Crystal & Space group & Case & Functional & Remark & Result \\
\hline
Ag6BaO4 & Pnna & - & ML-HSE06 & - & predicted E_gap 2.2 eV \\
Pd5LaGe & P4/mmm & - & ML-HSE06 & - & predicted E_gap 0.0 eV \\
LiTl(110) [Pm-3m] on top of Cu2GeTe3(121) [Imm2], lattice match 2 & - & - & ML-r²SCAN+rVV10 & this method failed a lab check & interfacial work of separation 1.1 J/m2 \\
LaGa0.25Sc0.75O3/AgNbO3 on SrTiO3(001) & - & - & an ML model of a dielectric-dependent hybrid+SOC & this method failed a lab check & Ec(AgNbO3) - Ec(LaGa0.25Sc0.75O3) -3.5 eV \\
platinum monogermanide (210) & P213 & - & ML-r²SCAN & - & workfunction 4.8 eV \\
PdRhBa2 & P-3m1 & - & ML-r²SCAN & - & E_f -0.4 eV/atom \\
Y3Ni2Ge4 & C2/m & (110) surface & an ML model of the study of adsorption in HSE06+D4 (starting from r²SCAN's structures) & - & HSE06-D4 adsorption energy of OH -1.8 eV \\
CeSn3I2F6 & C2/m & - & ML-r²SCAN & - & predicted E_gap 0.1 eV \\
ScGe3 & Cmcm & V_Ge[0] defect, Ge-rich & ML-r²SCAN & - & E_form 0.9 eV \\
sodium tetrasilicate & P63/m & - & ML-r²SCAN+rVV10 & - & effective hole mass 3.1 m_e \\
TlO2Ca & Pmn21 & - & ML-r²SCAN+rVV10 & - & B0 91 GPa \\
Al3Ta3In & P-6m2 & - & ML-r²SCAN & - & E_f -0.1 eV/atom \\
SrSnO3/SrSn0.5Ge0.5O3 heterojunction on a (001) KNbO3 substrate & - & - & an ML model of a dielectric-dependent hybrid+SOC & this method failed a lab check & Ev(SrSnO3) - Ev(SrSn0.5Ge0.5O3) -0.4 eV \\
K3Ce3InS8 & R-3m & - & ML-r²SCAN+rVV10 & - & predicted E_gap 0.0 eV \\
amorphous La62Si29Ta9 oxide & - & - & an ML model of a learned potential & - & ρ_mass 5.5 g/cc \\
InGaAs (In fraction 0.5)/Hg0.4375Zn0.5625Se0.8125Te0.1875 heterojunction on a (001) In0.25Ga0.75As substrate & - & - & ML-HSE06+SOC & this method failed a lab check & Ev(In0.5Ga0.5As) - Ev(Hg0.4375Zn0.5625Se0.8125Te0.1875) 0.3 eV \\
amorphous Si79Bi21 oxynitride with 10% N & - & - & ML-r²SCAN & a learned potential made the glass & DC dielectric constant 6.8 \\
In0.25Al0.1875Ga0.5625As/AlAsSb (Sb fraction 0.5) heterojunction on a (001) GaAs0.375P0.625 substrate & - & - & ML-HSE06+SOC & this method failed a lab check & Ec(AlAs0.5Sb0.5) - Ec(In0.25Al0.1875Ga0.5625As) -0.3 eV \\
Cu(001) on Li2O(111) (antifluorite structure) & - & - & ML-r²SCAN+rVV10 with HSE06 band edges & - & n-type Schottky barrier height 4.6 eV \\
K0.5Ag0.5Ta0.75Nb0.25O3/K0.5Ag0.5TaO3 heterojunction on a (001) PbSn0.5Ti0.5O3 substrate & - & - & an ML model of a dielectric-dependent hybrid+SOC & this method failed a lab check & Ec(K0.5Ag0.5TaO3) - Ec(K0.5Ag0.5Ta0.75Nb0.25O3) 0.2 eV \\
GaPSb (Sb fraction 0.875)/In0.0625Al0.9375As0.625Sb0.375 heterojunction on a (001) GaSb substrate & - & - & ML-HSE06+SOC & this method failed a lab check & Ev(GaP0.125Sb0.875) - Ev(In0.0625Al0.9375As0.625Sb0.375) 0.5 eV \\
C10H8Cl2N2S2Ti & P-1 & - & ML-HSE06 & - & predicted E_gap 2.7 eV \\
LiTaO3(10−10)/Ti(0001) interface & - & - & ML-r²SCAN+rVV10 & this method failed a lab check & interfacial work of separation 2.7 J/m2 \\
Ag3Zn6Mg8La15 & Cm & - & ML-r²SCAN & - & shear modulus 17 GPa \\
VNpHgI6 & Pc & - & ML-HSE06 & - & predicted E_gap 1.6 eV \\
AlGaAs (Al fraction 0.8125)/Al0.5625Ga0.4375As0.5Sb0.5 heterojunction on a (001) GaAs substrate & - & - & ML-HSE06+SOC & this method failed a lab check & Ev(Al0.8125Ga0.1875As) - Ev(Al0.5625Ga0.4375As0.5Sb0.5) -0.9 eV \\
Sr0.5Pb0.5Sn0.75Ti0.25O3/NaTaO3 heterojunction on a (001) SrTiO3 substrate & - & - & an ML model of a dielectric-dependent hybrid+SOC & this method failed a lab check & Ev(Sr0.5Pb0.5Sn0.75Ti0.25O3) - Ev(NaTaO3) 1.1 eV \\
Ca11I2O18 (0001) & P-3 & - & ML-r²SCAN & - & IP 5.5 eV \\
C(111) [Fd-3m] on top of GaAs(110) [F-43m] & - & - & ML-r²SCAN+rVV10 & this method failed a lab check & interfacial work of separation 3.1 J/m2 \\
NbVAs & Pnma & neutral Nb vacancy, Nb-rich & ML-r²SCAN & - & E_form 1.3 eV \\
In2Li3Na3F12 & P21/m & - & ML-HSE06 & - & predicted E_gap 7.3 eV \\
NiMg3LiSe5 & Cm & V_Se[0] defect, Se-rich & ML-r²SCAN+U & - & E_form 1.0 eV \\